However they are worded, all statements below give machine-learned estimates of the named method's results, not calculations or measurements. Some random noise has been added.

The value we adopt for the estimated HSE06 hybrid DFT E_bind (positive if bound) for neutral defects of the complex formed by interstitial Co and interstitial Ru in AlN (aluminium nitride) is about 1.2 eV.
Going by estimated HSE06 hybrid DFT, the association energy (> 0 is attractive) for neutral pair from neutral constituents for the Re_Ge–Bi_Ge center in α-germanium should be 0.8 eV.
When an interstitial Mn atom attached to the In4V cluster in diamond cubic Si (Fd-3m) is treated with estimated HSE06 hybrid DFT, the sequential binding energy (energy with which the preformed neutral cluster holds one further neutral interstitial) is 1.5 eV.
The estimated r2SCAN meta-GGA result for the best-site segregation energy of a single Cl interstitial at the plane of contact between Yb₃Si₅ (AlB2 type with ordered vacancies) and Ge(001) (remark: an idealized interface) is -3.5 eV.
The entry for interstitial Cu next to interstitial Li in rhombohedral LaAlO3 (R-3c) records the estimated HSE06 hybrid DFT E_b (neutral pair from neutral constituents, positive means attraction) as 1.0 eV.
According to estimated HSE06 hybrid DFT, the binding energy Eb (neutral pair from neutral constituents, isolated defects minus complex) for a Sc–Na defect pair (Sc(i)–Na(i)) in alpha-Al2O3 equals -0.10 eV.
The estimated HSE06 hybrid DFT number for the association energy for neutral pair from neutral constituents (energy released on pairing) of F on Si's site next to interstitial N in zinc-blende SiGe (F-43m, an ordered alloy) is 2.49 eV.
For the dopant segregation energy (positive if the dopant prefers the semiconductor interior to every interface site) of an extra Pt atom between lattice sites where HfGe meets Si(110) (remark: an idealized interface), estimated r2SCAN meta-GGA yields -2.8 eV.
The estimated HSE06 hybrid DFT binding energy (positive if they attract) (between neutral defects) for Fe on Ge's site next to interstitial B in diamond-cubic Ge (Fd-3m) is 2.3 eV.
The short answer is that the estimated HSE06 hybrid DFT pair binding energy (isolated defects minus complex) for neutral defects for the $\mathrm{Ni_{Mo}}$-$\mathrm{Cu_{i}}$ complex in 2H-MoS$_2$ (P6$_3$/mmc, hexagonal) is 1.1 eV.
This section concerns the Y/Si(110) interface with the Al_Si substitutional defect (remark: an idealized interface), whose segregation energy in estimated r2SCAN meta-GGA is -0.6 eV.
We report the estimated HSE06 hybrid DFT association energy (> 0 is attractive) for neutral defects for the Sc-O pair (Sc_i–O_N) in c-BN as 2.9 eV.
Modelling YAs (rock salt) on Si(001) with interstitial Na at the interface (remark: an idealized interface) with estimated r2SCAN meta-GGA, one finds that the segregation energy is -2.41 eV.
At the estimated HSE06 hybrid DFT level, the E$_{bind}$ (neutral defects, energy cost of separating the pair) for the nickel-vacancy pair (Ni$_{\mathrm{Zn}}$–V$_{\mathrm{Se}}$) in cubic ZnSe is 1.6 eV.
The estimated r2SCAN meta-GGA relaxed work of separation (cost per unit area of detaching the film, with the impurity on the more favourable face) for Sn(100)/B-terminated aluminium diboride-structured ZrB₂(0001) with 1.2e15 atoms/cm² of H between film and substrate (remark: not checked against measurements) is 0.1 J/m2.
The work of separation that estimated r2SCAN meta-GGA assigns to the Ta(110)/wurtzite-structured GaN(101̄0) interface after the addition of P at an areal density of 11.4 nm^-2 (remark: not checked against measurements) is 0.46 J/m2.
Estimated r2SCAN meta-GGA puts the work of separation (relaxed separated slabs minus the joined interface, per unit area, with the impurity on its preferred side) for Cu₃Au(111) on Co2Si-structured Ni₂Si(101) with F at an areal density of 7.4 nm^-2 between them (remark: not checked against measurements) at about 0.44 J/m2.
